According to ML-r2SCAN+rVV10, In2RuWSe6 (space group P21/c) has a mass density of 7.0 g cm⁻³. At the ML-r2SCAN meta-GGA level, CaY2Ni (space group Cmcm, no. 63) shows a mass density of 4.1 g cm⁻³. According to ML-r2SCAN meta-GGA, Ti12Zn3In (space group P4/mmm, no. 123) has a mass density of 5.5 g cm⁻³. According to ML-r2SCAN meta-GGA, Ba4N2FCl (space group R-3m, no. 166) has a mass density of 5.2 g cm⁻³. According to ML-r2SCAN meta-GGA, CaSc2Ga9 (space group P4/mmm, no. 123) has a mass density of 5.9 g cm⁻³. According to ML-r2SCAN+U, Na3Zn3MnO8 (space group R-3m, no. 166) has a mass density of 4.6 g cm⁻³. At the ML-r2SCAN meta-GGA level, Mg2BiGa (space group C2, no. 5) shows a mass density of 5.6 g cm⁻³. At the ML-r2SCAN meta-GGA level, Ag2HfTe2Se (space group C2/m, no. 12) shows a mass density of 7.4 g cm⁻³.